Surrogate-model predictions

P6_3/mmc Mg(0001)/Pmn2_1 Cu2HgSiSe4(110) interface by estimated r2SCAN+rVV10 (remark: this method failed a lab check: work of separation) → work of separation 0.84 J/m²
C2/m TaTe2(20-1)/I4/mcm TiSb2(112) interface by estimated r2SCAN+rVV10 → work of separation 0.63 J/m²